{"formula": "Ti9C3N5(11-23) slab", "sg": "R-3c", "xc": "ML-GGA-PBEsol", "electron work function [eV]": 3.50}